GdLu3Bi2O9 (space group P6_3cm, no. 185) | ML-r2SCAN+U, with HSE06's ε∞ | ε(0) 17.2
indium niobate (110) [P2/c] grown on barium stannate (110) [Pm-3m] | ML-r2SCAN+rVV10 with HSE06 band edges | valence-band offset (InNbO4 minus BaSnO3) -0.34 eV
Cs8Sr2Ge3Pt5 (space group Cccm, no. 66) | ML-r²SCAN | enthalpy of formation -0.45 eV atom⁻¹
Y2MgCoO6 (space group P2_1/c, no. 14) | ML-r2SCAN+U and HSE06 | ε(0) 15.8
AgMg(110) on an olivine-structured beryllium aluminate (101) substrate | ML-r2SCAN+rVV10 with HSE06 band edges | Schottky barrier Φ_n 3.86 eV
C10H18O4S2 (space group P2_1/c, no. 14) | ML-r²SCAN | electron effective mass m* 4.3 m0
a-Se-Ga-S-As (20 at.% Ga, 10 at.% S and 8 at.% As, balance Se) | ML-r2SCAN+D3 (remark: a learned potential made the glass) | formation energy per atom -0.26 eV atom⁻¹
LiBaAgSiS4 (space group I-4, no. 82) | ML-HSE06 | estimated E_g 2.93 eV
Sc2CoAgZn2 (space group P2_1/m, no. 11) | ML-r2SCAN+rVV10 | estimated E_g 0.00 eV
RaEuF5 (space group C2/c, no. 15) | ML-r²SCAN | ε_∞ 2.62
a-B0.383C0.617:H (40 at.% H, 2.007 g/cc) | ML-r2SCAN+rVV10 (remark: a learned potential made the glass) | formation energy per atom 0.20 eV atom⁻¹
LiSiAc (space group F-43m, no. 216) | ML-r²SCAN | electron effective mass m* 0.33 m0
Fm-3m Au(111) on Cmce BaSiN2(010) | ML-r2SCAN+rVV10 with HSE06 band edges (remark: this method failed a lab check) | Schottky barrier Φ_n 3.78 eV
amorphous Ge25Ta51As24 | ML-r2SCAN with HSE06's shift (remark: a learned potential made the glass; this method failed a lab check) | estimated Tauc bandgap E_g 2.45 eV
a-In-Te-As (41 at.% Te and 13 at.% As, balance In) | ML-r2SCAN+rVV10 (remark: a learned potential made the glass) | formation energy per atom -0.22 eV atom⁻¹
Bi2CuSbO6 (space group P2_1/c, no. 14), point defect Yb(Cu), growth conditions giving the lowest defect formation energy | ML-r2SCAN with HSE06 band edges (remark: further charges may be stable) | energy of defect formation with the Fermi level at the gap centre 1.63 eV